Calculated results with some random noise added

Task: estimate the approximate HSE06 result for a complex of a boron atom occupying a silicon site and interstitial copper in silicon.
Answer: binding energy (positive if they attract) (between neutral defects) 1.7 eV

Q: What does approximate HSE06 give for F at an O site next to substitutional Mg on the Hf sublattice in HfO2 (space group Pca21) (remark: the host may rearrange around Mg_Hf(0))?
A: The charge-neutral pair binding energy is 5.17 eV.

Task: estimate the approximate HSE06 result for the 1NN complex of a single O vacancy with Al at a site normally held by Ga in β-Ga2O3 (remark: Al_Ga–v_O(+2) has rearranged away from the named sites).
Answer: binding energy (Fermi level at mid-gap) -0.06 eV

Task: estimate the approximate HSE06 result for As substituting for Si next to Cl replacing a C atom in 4H-SiC (space group P63mc).
Answer: equilibrium binding energy at the conduction band's bottom 1.57 eV

Task: estimate the approximate HSE06 result for a complex of Mg replacing a Si atom and Si substituting for N in beta-Si3N4 (space group P63/m).
Answer: binding energy (positive if they attract) (Mg_Si(0) + Si_N(+1) → Mg_Si–Si_N(+1)) 5.24 eV

Q: What does approximate HSE06 give for the nearest-neighbour configuration of the Mg_Ga substitutional defect and Mn substituting for Ga in wurtzite GaN?
A: The charge-neutral pair binding energy is 0.94 eV.

Task: estimate the approximate HSE06 result for the Al-on-Hf substitution with an empty O lattice site as its nearest neighbour in Hf0.5Zr0.5O2 in hafnia's polar orthorhombic form, with Hf and Zr in alternate (001) planes.
Answer: equilibrium binding energy at the conduction band's bottom 0.26 eV